Q: What does ML-r2SCAN with HSE06 band edges give for V on Ag's site in FrAg2VS4 (Ama2) (in the growth that favours it most) (remark: further charges may be stable)?
A: The formation energy (E_F = E_g/2) is 1.24 eV.